K₅CeTcHgO₈ in Imm2 by ML-r2SCAN → formation energy per atom -1.9 eV/atom
CoNiBeSi in F-43m by ML-r2SCAN → formation energy per atom -0.5 eV/atom